| compound | space group | system | method | remark | result |
|---|---|---|---|---|---|
| CsAmSnSe5 | R-3m | - | ML-r2SCAN+rVV10 | - | formation energy -1.02 eV/atom |
| InAs/HgS0.0625Se0.375Te0.5625 heterojunction grown on InP(001) | - | - | ML-HSE06 + SOC | this method failed a lab check | electron barrier from the first layer into the second -0.28 eV |
| Y2Lu2C3(010) | Cmmm, #65 | - | ML-r2SCAN+rVV10 | - | work function 3.13 eV |
| LaZn5(10-10) (P6/mmm) covered by AlInP2(100) (P-4m2) [zincblende (110)] | - | - | ML-r2SCAN+rVV10 | this method failed a lab check | work of separation 1.91 J/m² |
| amorphous Si0.68Ta0.32O2.16 | - | - | ML-r2SCAN+rVV10 | a learned potential made the glass | formation energy -2.97 eV/atom |
| SnGdY | F-43m, #216 | - | ML-r2SCAN meta-GGA | without LO-TO splitting | highest zone-center phonon 142 cm-1 |
| LaGaO3/K0.5Ag0.5Ta0.75Nb0.25O3 on SrTiO3(001) | - | - | an ML model of a dielectric-dependent hybrid + SOC | this method failed a lab check | electron barrier from the first layer into the second -2.22 eV |
| Bi(0001) on top of LaPO4(010) | - | - | ML-r2SCAN+rVV10 with HSE06 band edges | - | electron barrier 3.68 eV |
| Mn3AsCl3 | Pnma, #62 | - | ML-r2SCAN+rVV10 | - | electron effective mass 1.35 m_e |
| Sn2Ni6Nb3 | Im-3m, #229 | - | ML-r2SCAN, quasi-harmonic to first order | - | mean linear thermal expansion at 300 K by r2SCAN 10.7 10⁻⁶/K |
| MgO(100) (Fm-3m)/RbTbS2(0001) (R-3m) interface | - | - | ML-r2SCAN+rVV10 with HSE06 band edges | 4f levels left out | valence offset (film less substrate) -4.04 eV |
| Ga6Pd4Y | P-6m2, #187 | - | ML-r2SCAN meta-GGA | - | predicted band gap 0.00 eV |
| PtGa2 on AlN(000-1) | - | - | ML-r2SCAN meta-GGA | - | interface energy 1.88 J/m² |
| LaSi2BTe3O3 | Cm, #8 | temp. 300 K | ML-r2SCAN meta-GGA | - | isotopically pure lattice thermal conductivity 3.04 W/(m K) |
| SrCuAs(10-10) (P63/mmc) covered by PdAs2(100) (Pa-3) | - | - | ML-r2SCAN+rVV10 | this method failed a lab check | work of separation 1.14 J/m² |
| CuNiEr2 | Amm2, #38 | - | ML-r2SCAN meta-GGA | - | bulk modulus 82 GPa |